Cc Cu2SiSe3(010) on I4/mmm OsAl2(001)
functional: ML-r²SCAN+rVV10 with HSE06 band edges
valence offset (film less substrate): 0.07 eV

amorphous Ta42Si33Al25 oxide
functional: an ML model of a learned potential
density: 4.42 g/cm³

a-Mg0.46Al0.3Ta0.24O1.51
functional: ML-r²SCAN
remark: a learned potential made the glass
formation energy: -2.98 eV/atom

AsBi4Pd15V [Amm2]
functional: ML-r²SCAN
plasma frequency: 2.72 eV